Learned estimates of DFT results for known or invented materials (not calculations).

| Formula | Space group | Method | Result |
|---|---|---|---|
| BaCaInF7 | P2/c | ML-r²SCAN | hole mass 17.8 m_e |
| LaIn7Se20 | Cm, No. 8 | ML-r²SCAN+rVV10 | hole mass 1.75 m_e |
| BaAg2SnTe4 | I222, No. 23 | ML-HSE06 with spin-orbit coupling where it matters, averaged at 300 K, over all directions | mean hole mass in HSE06 0.300 mₑ |
| Sr2PbMgCl8 | C2/c, No. 15 | ML-r²SCAN+U+rVV10 | hole mass 3.22 m_e |
| FrTl(SO4)2 | R-3, No. 148 | ML-r²SCAN | hole mass 6.3 m_e |
| BaNi(BO3)2 | R-3, No. 148 | ML-r²SCAN+U | hole mass 3.3 m_e |
| AgBe2AlS4 | Cm, No. 8 | ML-HSE06 with spin-orbit coupling where it matters, averaged at 300 K, over all directions | mean hole mass in HSE06 0.92 mₑ |
| C4H6CdClN2O4P | P-1, No. 2 | ML-r²SCAN+rVV10 | hole mass 7.7 m_e |
| dysprosium hydroxide (Dy(OH)3) | P2_13, No. 198 | ML-r²SCAN | hole mass 3.08 m_e |
| Li2PbGeO4 | I-42m, No. 121 | ML-r²SCAN | hole mass 1.27 m_e |
| LiMgBi | F-43m, No. 216 | ML-r²SCAN+rVV10 | hole mass 0.38 m_e |
| LiAl5O2N4 | P2/m, No. 10 | ML-r²SCAN | hole mass 1.96 m_e |